Estimates for ideal, clean interfaces

formula	method	remark	interfacial work of separation [J m-2]
tetragonal AgInSe2(101) on top of tetragonal Ca2ZnN2(001)	ML-estimated r2SCAN+rVV10	-	0.5
tetragonal TaAs(103) on top of rhombohedral Al2O3(11-23)	ML-estimated r2SCAN+rVV10	this method failed a lab check: work of separation	1.1
R-3 CaPtF6(11-20) on Fm-3m SrS(100)	ML-estimated r2SCAN+rVV10	-	0.9
hexagonal TaSi2(10-10) on top of cubic MgAu(110)	ML-estimated r2SCAN+rVV10	-	2.2
orthorhombic ScSi(001) on top of tetragonal W2B(001)	ML-estimated r2SCAN+rVV10	-	3.6
orthorhombic NiSi(001) on top of triclinic Bi4O7(010)	ML-estimated r2SCAN+rVV10	this method failed a lab check: work of separation	0.9
cubic CoSi2(111) on top of trigonal TiTe2(0001)	ML-estimated r2SCAN+rVV10	-	0.7
tetragonal SrNb4O6(001) on top of cubic LuPd(100)	ML-estimated r2SCAN+rVV10	-	2.4
hexagonal Pt2Ge(11-21) on top of hexagonal MoSe2(0001)	ML-estimated r2SCAN+rVV10	this method failed a lab check: work of separation	0.6
P4/mbm Mo3B2(110) on P4/mmm FePt(101)	ML-estimated r2SCAN+rVV10	-	4.8
Fm-3m ThGe(100) on P4/nmm BaZrN2(001)	ML-estimated r2SCAN+rVV10	this method failed a lab check: work of separation	1.5
Im-3m Ir3Ge7(110) on Pm-3m MgPd(110)	ML-estimated r2SCAN+rVV10	-	2.4
cubic NbIr3(100) on top of cubic LiCl(100)	ML-estimated r2SCAN+rVV10	this method failed a lab check: work of separation	0.8
cubic Y2O3(110) on top of cubic ZnS(110)	ML-estimated r2SCAN+rVV10	-	1.4
hexagonal Pt2Ge(10-10) on top of orthorhombic InOF(011)	ML-estimated r2SCAN+rVV10	this method failed a lab check: work of separation	1.2
hexagonal Hf2S(10-12) on top of cubic Cu(111)	ML-estimated r2SCAN+rVV10	-	3.3
cubic Rb2SnCl6(100) on top of rhombohedral RbSmSe2(0001)	ML-estimated r2SCAN+rVV10	-	0.4
rhombohedral AgScO2(0001) on top of rhombohedral RbSmS2(0001)	ML-estimated r2SCAN+rVV10	-	1.1
Pm-3m CoAl(100) on Fm-3m Co2MnGe(100)	ML-estimated r2SCAN+rVV10	-	6.3
cubic BaNbO3(111) on top of orthorhombic ZnCl2(010)	ML-estimated r2SCAN+rVV10	this method failed a lab check: work of separation	1.7
cubic HfIr3(100) on top of TiSi2(111) (Fddd)	ML-estimated r2SCAN+rVV10	-	5.3
tetragonal Zr3Si(100) on top of cubic ZrC(100)	ML-estimated r2SCAN+rVV10	-	2.7
hexagonal YSi2(11-20) on top of orthorhombic WP2(010)	ML-estimated r2SCAN+rVV10	-	1.1
W(110) deposited on C54-type TiSi2(001)	ML-estimated r2SCAN+rVV10	this method has passed no lab check, and failed one on pairs that react	4.7